formula, space group, method, static index of refraction (electronic only)
CaZnOS, Cmc21, ML-r2SCAN shifted to the HSE06 gap, 2.05